Surrogate-model predictions

Compound; Case; Functional; Fixed-charge binding energy (q = -1) [eV]
β-Ga2O3; first-neighbour pair formed by the Mo_Ga substitutional defect and substitutional N on the O site; ML-HSE06; 0.08